ML estimates (not simulated directly):

| Compound | Symmetry | System | Theory | Result |
|---|---|---|---|---|
| Ba3Ra9Cr8Fe8O48 | C2/c | - | ML-r2SCAN | estimated bandgap 1.45 eV |
| AgScSnTe3 | Cmcm | at 300 K | ML-r²SCAN+rVV10 | isotopically pure lattice thermal conductivity 0.77 W/m·K |